Estimated by a model fitted to DFT

[estimated r2SCAN+rVV10] body-centered cubic Ta(111)/orthorhombic BaAg₂(011): work per unit area to separate the interface into two free surfaces = 1.89 J m⁻²
[estimated r2SCAN+rVV10] body-centered cubic V(100)/cubic Na₂S(111) (remark: this method failed a lab check: work of separation): work per unit area to separate the interface into two free surfaces = 0.55 J m⁻²